Predictions of a model fitted to DFT

ML-r2SCAN+U gives a neutral vacant F site in F₆NiSrZn (P-31c, No. 163) (F-rich) a change in net magnetic moment of 0.75 μ_B.

ML-r2SCAN+rVV10 gives a neutral S vacancy in Cd7ZnS8 (P-4m2) (S-rich) a change in net magnetic moment of -0.01 μ_B.